These calculated values have been blurred a little, so none is exact.

As for Mn in Cu at 900 K, the ΔE<sub>seg</sub> (deepest site) with approximate r2SCAN comes out at about -0.48 eV.
Approximate r2SCAN | Cu solute in Pt at 500 K | ΔE<sub>seg</sub> (deepest site) | 0.3 eV
The short answer is that the approximate r2SCAN ΔE<sub>seg</sub> (deepest site) for Li solute in Rh at 900 K is -0.46 eV.
Method: approximate r2SCAN; property: ΔE<sub>seg</sub> (deepest site); structure: Mo in Ru at 900 K; value: 0.15 eV.
If approximate r2SCAN is used for Sc solute in Pt at 500 K, the resulting ΔE<sub>seg</sub> (deepest site) is about -0.15 eV.
For ruthenium in hexagonal close-packed cobalt at 450 K, the ΔE<sub>seg</sub> (deepest site) expected from approximate r2SCAN is about -0.30 eV.
Approximate r2SCAN predicts the ΔE<sub>seg</sub> (deepest site) for F solute in Au at 600 K to be -0.35 eV.
Method: approximate r2SCAN; property: ΔE<sub>seg</sub> (deepest site); structure: Si solute in Co at 700 K; value: -0.69 eV.
Property: ΔE<sub>seg</sub> (deepest site); system: Cl in Ag at 900 K; approximate r2SCAN value: -0.6 eV.
With exchange and correlation described by approximate r2SCAN, the ΔE<sub>seg</sub> (deepest site) for N solute in Rh at 650 K is about -1.37 eV.
For the ΔE<sub>seg</sub> (deepest site) for Mn in Ti at 400 K, the approximate r2SCAN value is about -0.25 eV.
Note that the approximate r2SCAN ΔE<sub>seg</sub> (deepest site) for Br solute in Ta at 650 K is -2.3 eV.
We report the approximate r2SCAN ΔE<sub>seg</sub> (deepest site) for Tc in Co at 400 K as about -0.7 eV.
Going by approximate r2SCAN, the ΔE<sub>seg</sub> (deepest site) for Zn solute in Ta at 800 K should be -1.02 eV.
Based on approximate r2SCAN, the ΔE<sub>seg</sub> (deepest site) for Na solute in W at 850 K is estimated at -1.41 eV.
Here the ΔE<sub>seg</sub> (deepest site) for Ca solute in Rh at 800 K is given by approximate r2SCAN as -1.46 eV.
Entry for bismuth in hexagonal close-packed cobalt at 600 K: approximate r2SCAN ΔE<sub>seg</sub> (deepest site) = -0.7 eV.
